Surrogate-model predictions

cubic LaRh$_{2}$(111)/fluorite ThO$_{2}$(111) interface by ML-r²SCAN+rVV10 (remark: this method failed a lab check: work of separation) => work of separation W$_{sep}$ 1.2 J/m^2
hexagonal Tc(0001)/cubic TiW(111) [bcc (111)] interface by ML-r²SCAN+rVV10 => work of separation W$_{sep}$ 4.6 J/m^2
anti-PbCl2-type Cs$_{2}$S(101)/orthorhombic AlInN$_{2}$(010) [wurtzite (10-10)] interface by ML-r²SCAN+rVV10 => work of separation W$_{sep}$ 0.8 J/m^2
bcc W(110)/cubic NaBr(100) interface by ML-r²SCAN+rVV10 (remark: this method failed a lab check: work of separation) => work of separation W$_{sep}$ 0.4 J/m^2
trigonal Li$_{2}$ZrF$_{6}$(10$\bar{1}$1)/TiO$_{2}$(110) (P4$_{2}$/mnm) interface by ML-r²SCAN+rVV10 => work of separation W$_{sep}$ 0.7 J/m^2
cubic SrPd$_{2}$(100)/rhombohedral Ca$_{2}$PI(10$\bar{1}$4) interface by ML-r²SCAN+rVV10 (remark: this method failed a lab check: work of separation) => work of separation W$_{sep}$ 1.2 J/m^2
tetragonal Cu$_{2}$HgSiTe$_{4}$(001)/antiperovskite Na$_{3}$OCl(100) interface by ML-r²SCAN+rVV10 => work of separation W$_{sep}$ 0.9 J/m^2
tetragonal Ta$_{2}$B(101)/hexagonal Hf(10$\bar{1}$1) interface by ML-r²SCAN+rVV10 => work of separation W$_{sep}$ 4.3 J/m^2
L21 Co$_{2}$FeAl(111)/C15 ScNi$_{2}$(100) interface by ML-r²SCAN+rVV10 => work of separation W$_{sep}$ 4.2 J/m^2
MnP-structured PtSi(011)/Zn(0001) interface by ML-r²SCAN+rVV10 (remark: this method has passed no lab check, and failed one on pairs that react) => work of separation W$_{sep}$ 1.7 J/m^2
cubic LuPd(100)/fcc Ac(111) interface by ML-r²SCAN+rVV10 => work of separation W$_{sep}$ 2.6 J/m^2
tetragonal ZnGa$_{2}$Te$_{4}$(100)/δ-UO$_{3}$(110) interface by ML-r²SCAN+rVV10 => work of separation W$_{sep}$ 0.6 J/m^2
hexagonal Be(0001)/cubic RhSi(100) interface by ML-r²SCAN+rVV10 => work of separation W$_{sep}$ 2.6 J/m^2
cubic LaSb(100)/cubic ScS(100) interface by ML-r²SCAN+rVV10 => work of separation W$_{sep}$ 0.7 J/m^2
P-3m1 Ni2In3(01-11) on Pm-3m Na3OCl(110) by ML-r²SCAN+rVV10 (remark: this method failed a lab check: work of separation) => work of separation W$_{sep}$ 1 J/m^2
hexagonal V$_{2}$AlC(0001)/hexagonal NbSi$_{2}$(10$\bar{1}$1) interface by ML-r²SCAN+rVV10 => work of separation W$_{sep}$ 4.5 J/m^2
orthorhombic perovskite-structured CaZrO$_{3}$(001)/Cu(111) interface by ML-r²SCAN+rVV10 (remark: this method failed a lab check: a work of adhesion's change between two substrates) => work of separation W$_{sep}$ 1.1 J/m^2
trigonal Ni$_{2}$In$_{3}$(10$\bar{1}$0)/hexagonal Ru(10$\bar{1}$1) interface by ML-r²SCAN+rVV10 => work of separation W$_{sep}$ 3.6 J/m^2
bcc Ta(111)/cubic YMg(111) interface by ML-r²SCAN+rVV10 => work of separation W$_{sep}$ 3 J/m^2
tetragonal Mn$_{2}$Au(001)/rhombohedral La$_{2}$GeI$_{2}$(0001) interface by ML-r²SCAN+rVV10 (remark: this method failed a lab check: work of separation) => work of separation W$_{sep}$ 0.4 J/m^2
cubic PrB$_{6}$(111)/cubic SrTl(110) interface by ML-r²SCAN+rVV10 => work of separation W$_{sep}$ 1.2 J/m^2
tetragonal YSi$_{2}$(001)/D03 Fe$_{3}$Al(110) interface by ML-r²SCAN+rVV10 => work of separation W$_{sep}$ 3.2 J/m^2
wurtzite-structured BeO(10$\bar{1}$0)/Cu$_{3}$Au(111) interface by ML-r²SCAN+rVV10 (remark: this method failed a lab check: a work of adhesion's change between two substrates) => work of separation W$_{sep}$ 0.6 J/m^2
I4/mcm W2B(001) on P4/nmm LaCuOS(001) by ML-r²SCAN+rVV10 (remark: this method failed a lab check: work of separation) => work of separation W$_{sep}$ 3.1 J/m^2